Predictions of a model fitted to DFT for known or invented materials (not simulated directly)

1. Mn1 Ni3 Te4 (P$\bar{4}$3m, cubic): ML-hybrid DFT (HSE06) predicted E$_{g}$ 0.0 eV
2. a-Sn$_{0.6}$Ta$_{0.2}$In$_{0.11}$Al$_{0.09}$O$_{2}$: ML-r2SCAN+rVV10 (remark: a learned potential made the glass) density ρ 6.7 g/cm3
3. KSbO3/NaTaO3 on LaAl0.25Sc0.75O3(001): an ML model of a dielectric-dependent hybrid + SOC (remark: this method failed a lab check) VBO (first layer − the second layer) -0.1 eV
4. Fm-3m PbSe(100) on Fd-3m Si(100), fit 2: ML-r2SCAN+rVV10 with HSE06 band edges VBO (film − the substrate) 0.2 eV